Machine-learning estimates, not calculations

We ran ML-predicted r2SCAN+rVV10 on Ti3SiC2(10-12) on top of TaB2(10-12) and found that its work of separation is 4.3 J/m2.
We ran ML-predicted r2SCAN+rVV10 on HfN(100) on top of AuSn(10-11) and found that its work of separation is 2.08 J/m2.
We ran ML-predicted r2SCAN+rVV10 on ZnGa2Te4(100) on top of YInO3(10-10) and found that its work of separation is 0.37 J/m2.
When Ca(001)/Si-terminated Mo3Si(110) is calculated with ML-predicted r2SCAN+rVV10 (remark: this method has passed no lab check, and failed one on pairs that react), the work of separation is 2.18 J/m2.
When ZrSiS(001) on top of NaI(100) is calculated with ML-predicted r2SCAN+rVV10 (remark: this method failed a lab check: work of separation), the work of separation is 0.22 J/m2.
We ran ML-predicted r2SCAN+rVV10 on Fd-3m LaNi2(100) on I4/mmm In(101) and found that its work of separation is 2.36 J/m2.
When P-31m Ta2N(0001) on Fm-3m VH2(111) is calculated with ML-predicted r2SCAN+rVV10, the work of separation is 5.04 J/m2.
We ran ML-predicted r2SCAN+rVV10 on Ta2Se3(10-1) on top of PtGe2(110) and found that its work of separation is 0.64 J/m2.
We ran ML-predicted r2SCAN+rVV10 on Co2FeAl(111) on top of Fe3Al2Si4(010) and found that its work of separation is 4.66 J/m2.
We ran ML-predicted r2SCAN+rVV10 on MnIr(110) on top of Ga(001) and found that its work of separation is 3.53 J/m2.
We ran ML-predicted r2SCAN+rVV10 on V(110) on Mo-ended Mo3Si(110) (A15 structure) (remark: this method has passed no lab check, and failed one on pairs that react) and found that its work of separation is 5.35 J/m2.
We ran ML-predicted r2SCAN+rVV10 on NdGa2(0001) on top of TaS2(0001) and found that its work of separation is 2.42 J/m2.
When LaGa2(0001) on top of Hf2N2S(0001) is calculated with ML-predicted r2SCAN+rVV10 (remark: this method failed a lab check: work of separation), the work of separation is 1.98 J/m2.
When Be(0001)/corundum-structured In2O3(01−12) is calculated with ML-predicted r2SCAN+rVV10 (remark: this method failed a lab check: a work of adhesion's change between two substrates), the work of separation is 2.02 J/m2.
We ran ML-predicted r2SCAN+rVV10 on Nb3B2(110) on top of BAsO4(100) (remark: this method failed a lab check: work of separation) and found that its work of separation is 4.12 J/m2.
We ran ML-predicted r2SCAN+rVV10 on Al(100) on top of ThN(111) and found that its work of separation is 2.69 J/m2.